Estimates for ideal, clean interfaces

hexagonal NiSb(10-10)/monoclinic Zn2V2O7(110) by ML-predicted r²SCAN+rVV10 (remark: this method failed a lab check: work of separation) → interfacial work of separation 0.4 J m-2
monoclinic MoO2(10-1)/orthorhombic RuB2(110) by ML-predicted r²SCAN+rVV10 → interfacial work of separation 2 J m-2
cubic CoSi2(110)/cubic CdSe(110) by ML-predicted r²SCAN+rVV10 (remark: this method failed a lab check: work of separation) → interfacial work of separation 1 J m-2
tetragonal WSi2(001)/hexagonal SrAgP(10-14) by ML-predicted r²SCAN+rVV10 (remark: this method failed a lab check: work of separation) → interfacial work of separation 1.7 J m-2
R-3m MoB2(10-14) on P-3m1 CaMg2As2(0001) by ML-predicted r²SCAN+rVV10 (remark: this method failed a lab check: work of separation) → interfacial work of separation 1.5 J m-2
bcc Cs(111)/hexagonal CdSe(0001)A by ML-predicted r²SCAN+rVV10 (remark: this method failed a lab check: work of separation) → interfacial work of separation 0.9 J m-2
tetragonal V3B2(100)/AuCu3-type TmIn3(110) by ML-predicted r²SCAN+rVV10 → interfacial work of separation 3.1 J m-2
cubic CaSe(100)/rhombohedral RbPrSe2(10-11) by ML-predicted r²SCAN+rVV10 → interfacial work of separation 0.3 J m-2
orthorhombic IrGe(001)/L12 VRh3(110) by ML-predicted r²SCAN+rVV10 → interfacial work of separation 3.9 J m-2
Fm-3m LaMg3(100) on I4/mcm Hf2Ge(101) by ML-predicted r²SCAN+rVV10 → interfacial work of separation 2.2 J m-2
hexagonal Sr(10-11)/tetragonal Hf3Te2(001) by ML-predicted r²SCAN+rVV10 → interfacial work of separation 1 J m-2
I4/mcm CuAl2(110) on Pm-3m VTc(111) by ML-predicted r²SCAN+rVV10 → interfacial work of separation 4.5 J m-2
rhombohedral KErTe2(10-14)/hexagonal BN(0001) by ML-predicted r²SCAN+rVV10 → interfacial work of separation 0.3 J m-2
rhombohedral PdCoO2(0001)/orthorhombic YCuS2(100) by ML-predicted r²SCAN+rVV10 (remark: this method failed a lab check: work of separation) → interfacial work of separation 2.3 J m-2
hexagonal Ru7B3(0001)/hexagonal Zr(0001) by ML-predicted r²SCAN+rVV10 → interfacial work of separation 5.4 J m-2
hexagonal TaB2(10-11)/cubic NaBr(100) by ML-predicted r²SCAN+rVV10 (remark: this method failed a lab check: work of separation) → interfacial work of separation 0.4 J m-2
Ce(111) on Si3N4(0001) (β-silicon nitride structure) by ML-predicted r²SCAN+rVV10 (remark: this method failed its lab check) → interfacial work of separation 2.8 J m-2
Pnma CaTiO3(001) on P-4m2 InGaSb2(100) [zincblende (110)] by ML-predicted r²SCAN+rVV10 → interfacial work of separation 0.5 J m-2
trigonal HfTe2(0001)/rhombohedral CrGeTe3(0001) by ML-predicted r²SCAN+rVV10 (remark: this method failed a lab check: work of separation) → interfacial work of separation 0.3 J m-2
Fm-3m LiF(100) on F-43m TaRuSb(110) by ML-predicted r²SCAN+rVV10 → interfacial work of separation 0.5 J m-2
cubic ThN(100)/SiO2(001) [I-42d] by ML-predicted r²SCAN+rVV10 (remark: this method failed a lab check: work of separation) → interfacial work of separation 2.2 J m-2
Pmmn Cu3Al(100) on Pnma GdAlO3(110) by ML-predicted r²SCAN+rVV10 (remark: this method failed a lab check: work of separation) → interfacial work of separation 1.2 J m-2
cubic MgPd(100)/chalcopyrite CuBS2(101) by ML-predicted r²SCAN+rVV10 (remark: this method failed a lab check: work of separation) → interfacial work of separation 1.8 J m-2
fcc Ni(100)/orthorhombic W2C(111) by ML-predicted r²SCAN+rVV10 → interfacial work of separation 4.6 J m-2
cubic NbC(100)/PbFCl-type BaHCl(001) by ML-predicted r²SCAN+rVV10 (remark: this method failed a lab check: work of separation) → interfacial work of separation 0.5 J m-2
P41212 Ti5Si4(001) on Pm-3n Mo3Ge(100) by ML-predicted r²SCAN+rVV10 → interfacial work of separation 4.8 J m-2
Cmcm CrB(111) on P6/mmm ThNi2(10-11) by ML-predicted r²SCAN+rVV10 → interfacial work of separation 3.7 J m-2
cubic KMgF3(100)/tetragonal AgIn5Se8(001) by ML-predicted r²SCAN+rVV10 → interfacial work of separation 0.4 J m-2
Pm-3m BaNbO3(100) on Pnnm CuSe2(101) by ML-predicted r²SCAN+rVV10 → interfacial work of separation 1.9 J m-2
chalcopyrite-type CuPN2(101)/rock-salt MgO(100) by ML-predicted r²SCAN+rVV10 → interfacial work of separation 1.1 J m-2
P-62m TaN(10-10) on Fddd TiGe2(010) by ML-predicted r²SCAN+rVV10 → interfacial work of separation 3 J m-2
tetragonal FePt(101)/cubic CdTe(110) by ML-predicted r²SCAN+rVV10 (remark: this method failed a lab check: work of separation) → interfacial work of separation 1.2 J m-2